Neither calculated nor measured, every value below is a machine-learned model's estimate of what the named method would find. Some random noise has been added.

Applied to the Zr$_{\mathrm{Ga}}$-Nb$_{\mathrm{i}}$ complex in cubic GaAs, ML-predicted hybrid DFT (HSE06) gives the binding energy (positive if they attract) (between neutral defects) as about 1.3 eV.
The bulk-to-interface transfer energy (dopant energy at the best interface site minus that in the semiconductor) that ML-predicted DFT (r2SCAN) assigns to Pd (fcc) on Si(100) with B on a host lattice site at the interface (remark: an idealized interface) is -1.3 eV.
Based on ML-predicted hybrid DFT (HSE06), the binding energy (positive if they attract) (between neutral defects) for the Pd interstitial next to the Sc interstitial (Pd_i–Sc_i) in wurtzite AlN is estimated at 2.6 eV.
With exchange and correlation described by ML-predicted DFT (r2SCAN), the segregation energy (dopant energy at the best interface site minus that inside the semiconductor) for B on the Ge sublattice at the interface that Ge(110) forms with Ni<sub>2</sub>Ge (remark: an idealized interface) is about -0.3 eV.
The short answer is that the ML-predicted DFT (r2SCAN) segregation energy for the Cu interstitial at the Nb<sub>3</sub>Au (relaxed from COD 1510254)/SiGe(100) interface (remark: an idealized interface) is -1.7 eV.
The minimum segregation energy (interface minus semiconductor interior, at the most favourable site) obtained with ML-predicted DFT (r2SCAN) for the Ag_i defect at the boundary between Ge(100) and a film of ZrSi<sub>2</sub> (remark: an idealized interface) is -1.9 eV.
Note on YPt<sub>2</sub> on Si(100) with one Ru atom in an interstitial position at the interface (remark: an idealized interface): solute segregation energy (energy with the dopant at its preferred interface site less that with it in the semiconductor) with ML-predicted DFT (r2SCAN) is about -2.3 eV.
The predicted segregation energy (final minus initial energy as the dopant leaves the semiconductor interior for the best interface site) for Sb on the Si sublattice at an interface site in the CoSi (FeSi type)/Si(111) stack (remark: an idealized interface), using ML-predicted DFT (r2SCAN), is -0.8 eV.
